Sb4As2Se3 (C2/m) was studied in ML-DFT-r2SCAN, where its bulk modulus B equals 26.2 GPa.
Within ML-r2SCAN+rVV10 with HSE06 band edges, the PdS2 (001) (Pbca)/BaTe (100) (Fm-3m) heterointerface is found to have a valence band offset ΔE_v (positive if lower in BaTe) of -0.23 eV.
Within ML-DFT-r2SCAN, amorphous Hf77Zr17Si6 oxynitride with 52% N (remark: a learned potential made the glass) is found to have an ε(0) of 25.0.
Within ML-r2SCAN+rVV10 with HSE06 band edges, As on W's site in WSeS (P-3m1) (in the growth that favours it most) (remark: further charges may be stable) is found to have a formation energy for E_F in the middle of the band gap of 3.37 eV.
amorphous Zr52Ti48 oxide was studied in ML-r2SCAN+rVV10 (remark: a learned potential made the glass), where its formation energy per atom (E_form) equals -3.50 eV/atom.
Within ML-r2SCAN+rVV10, R-3m Sb(01-15) on I4/mcm RbN3(001) (remark: this method failed a lab check) is found to have a W_sep of 0.22 J/m^2.
Within ML-HSE06 + SOC, the junction between Hg0.4375Zn0.25Cd0.3125Te and Cd0.75Mg0.25Se0.0625Te0.9375, coherently strained to (001)-oriented Hg0.6875Zn0.3125Te (remark: this method failed a lab check) is found to have a valence band offset ΔE_v (positive if lower in Cd0.75Mg0.25Se0.0625Te0.9375) of 0.39 eV.
amorphous Ti45Al25Sc18Ta12 oxide was studied in ML-r2SCAN+rVV10 (remark: a learned potential made the glass), where its ρ equals 4.43 g/cm³.
Within ML-r2SCAN+rVV10, BiOI monolayer/Ag (100) is found to have an unrelaxed W_sep of 0.50 J/m^2.
Within ML-r2SCAN+rVV10 with HSE06 band edges, S-site N in ScSbS3 (R3m) (remark: further charges may be stable) is found to have a (0/-) acceptor level above the valence band of 0.03 eV.
amorphous La0.73Sr0.27O1.365 was studied in ML-r2SCAN with HSE06's shift (remark: a learned potential made the glass; this method failed a lab check), where its estimated Tauc gap equals 4.59 eV.
Within ML-DFT-r2SCAN, CdAlSbTe (Pmn21) is found to have a G of 21.5 GPa.